{"formula": "a-Si-Zr-Ti-O (cation ratio Si:Zr:Ti = 48:45:7)", "xc": "ML-r²SCAN+rVV10", "remark": "a learned potential made the glass", "formation energy E_f [eV per atom]": -3.27}
{"formula": "SrCd2As2", "sg": "P-3m1", "xc": "ML-DFT-HSE06", "predicted band gap [eV]": 0.96}
{"formula": "Ta7Si", "sg": "P4/mmm", "case": "(001) surface plane", "xc": "ML-DFT-r2SCAN", "γ_surf [J/m^2]": 2.41}
{"formula": "Al", "sg": "Fm-3m", "case": "dilute Si solute", "xc": "ML-DFT-r2SCAN", "dissolution energy from the elemental solute [eV]": 0.66}
{"formula": "Cd(0001) on ThO2(111) (fluorite structure)", "xc": "ML-r²SCAN+rVV10 with HSE06 band edges", "n-SBH [eV]": 2.37}
{"formula": "Sc2CoAgMoSe8", "sg": "Fd-3m", "xc": "ML-DFT-r2SCAN", "predicted band gap [eV]": 0.00}
{"formula": "Ca4Y4TiPt3", "sg": "P-3m1", "xc": "ML-DFT-r2SCAN", "predicted band gap [eV]": 0.00}
{"formula": "Mg6CuMnGa8Fe8O32", "sg": "P1", "xc": "ML-PBE0", "predicted band gap [eV]": 2.65}
{"formula": "a-AlBON (34 at.% Al, 8.5 at.% B, 44.8 at.% O and 12.6 at.% N)", "xc": "ML-r²SCAN with HSE06's shift", "remark": "a learned potential made the glass; this method failed a lab check", "predicted band gap energy by the Tauc method [eV]": 5.23}
{"formula": "amorphous Si71Sc29 oxide", "xc": "ML-DFT-HSE06", "remark": "a learned potential made the glass", "predicted E_gap (incl. tail states) [eV]": 5.65}
{"formula": "Hg3VO2F6", "sg": "Pccn", "xc": "ML-r²SCAN+U+rVV10", "hole mass [mₑ]": 10.1}
{"formula": "As2Mg9Te6", "sg": "C2", "case": "(111) surface plane", "xc": "ML-r²SCAN+rVV10", "γ_surf [J/m^2]": 0.52}
{"formula": "CaHf(SO4)3", "sg": "R3c", "xc": "ML-DFT-HSE06", "predicted band gap [eV]": 6.87}
{"formula": "TiSn2O6", "sg": "C2/c", "xc": "ML-DFT-r2SCAN", "elastic shear modulus [GPa]": 57}
{"formula": "Na9CaY24N36", "sg": "Pm", "xc": "ML-DFT-r2SCAN", "bulk modulus [GPa]": 109}
{"formula": "GdAlO3(100) [Pnma]/HfO2(001) [P4_2/nmc]", "xc": "ML-r²SCAN+rVV10 with HSE06 band edges", "remark": "4f levels left out", "Ev(film) - Ev(substrate) [eV]": 0.11}
{"formula": "HfW2O8", "sg": "C2/c", "xc": "ML-DFT-r2SCAN", "elastic shear modulus [GPa]": 46.9}
{"formula": "BaGe0.5Ti0.5O3–YScO3 heterointerface on Ba0.5Ca0.5Hf0.75Ge0.25O3(001)", "xc": "an ML model of a dielectric-dependent hybrid with spin–orbit coupling", "remark": "this method failed a lab check", "Ev(first layer) - Ev(second layer) [eV]": 0.12}
{"formula": "Sr2MgAlV5O14", "sg": "Fm-3m", "xc": "ML-DFT-HSE06", "predicted band gap [eV]": 2.21}
{"formula": "Sn2PbO6", "sg": "P4_2/mnm", "xc": "ML-DFT-r2SCAN", "formation energy per atom [eV per atom]": -1.55}
{"formula": "HfTh2Zr3N2", "sg": "Pmmm", "case": "(011) surface", "xc": "ML-DFT-r2SCAN", "r2SCAN-calculated adsorption energy E_ads for OH [eV]": -2.71}
{"formula": "InBaVO4", "sg": "Pnma", "xc": "ML-DFT-HSE06", "optical permittivity ε_opt": 4.31}
{"formula": "Mg3Al7", "sg": "C2/m", "case": "(11-1) surface plane", "xc": "an ML model of the study of adsorption in HSE06 (starting from r²SCAN's structures)", "E_ads of NH3 (HSE06) [eV]": -0.68}
{"formula": "BaCu2GeSe4", "sg": "Ama2", "xc": "ML-r²SCAN+rVV10", "bulk modulus [GPa]": 49.0}